Machine-learning estimates, not calculations

Crystal & Space group & System & Theory & Remark & Result \\
\hline
alpha-quartz silicon dioxide & P3221 & complex formed by magnesium incorporated on the silicon sublattice and a vanadium interstitial & ML-estimated HSE06 & shallow levels aren't counted & (−/2−) charge transition level above the VBM 7.76 eV \\
Si-I & - & interstitial Cu as a nearest neighbour of Ag at a site normally held by Si & ML-predicted HSE06 & shallow levels aren't counted & transition level above valence band (+1/0) 0.41 eV \\
zinc-blende GaAs & - & vacancy on the Ga site beside W substituting for Ga & surrogate HSE06 & shallow levels aren't counted & ε(0/-1) referenced to the valence band edge 0.78 eV \\
β-Ga2O3 & - & single Zn atom replacing Ga immediately neighbouring substitutional B on the Ga site & ML-predicted HSE06 & shallow levels aren't counted & transition level above valence band (0/-1) 1.25 eV \\
wurtzite GaN & - & As_Ga-Be_i complex & ML-HSE06 & shallow levels aren't counted & (+2/+1) level measured from the valence band maximum 2.88 eV \\
α-Al2O3 & - & C at an O site next to a Be interstitial & ML-estimated HSE06 & shallow levels aren't counted & thermodynamic 0/-2 level above the valence band 7.62 eV \\
polar orthorhombic HfO2 & - & interstitial Co atom in the first coordination shell of the Fe_i defect & surrogate HSE06 & shallow levels aren't counted & transition level above valence band (+3/+2) 2.65 eV \\
4H-SiC & - & single Mg atom replacing Si adjacent to the Nb_Si substitutional defect & ML-predicted HSE06 & shallow levels aren't counted & position of the +1/0 level above the VBM 0.28 eV \\